Surrogate-model predictions for real and hypothetical materials:

Cd1 K1 P1 in No. 194, Ni substituting for K
functional: ML-r²SCAN with HSE06 band edges
remark: further charges may be stable
transition level above valence band (+1/0): 0.27 eV

Bi2 O4 Sn1 in No. 11, (010) slab
functional: an ML model of the study of adsorption in HSE06+D4 (starting from r²SCAN's structures)
adsorption energy of H by HSE06+D4: 0.46 eV